Q: What does ML-DFT-r2SCAN give for P4AuGa (space group Cmmm)?
A: The C11 is 168 GPa.

Q: What does ML-DFT-r2SCAN give for Au2LaPt3 (space group P63/mmc, hexagonal)?
A: The C11 is 229 GPa.

Q: What does ML-r²SCAN+rVV10 and r²SCAN give for C10H24FN2LiO5 (space group C2, monoclinic)?
A: The C11 is 26 GPa.

Q: What does ML-DFT-r2SCAN give for F4In3Sn (space group Pmmn, orthorhombic)?
A: The C11 is 45 GPa.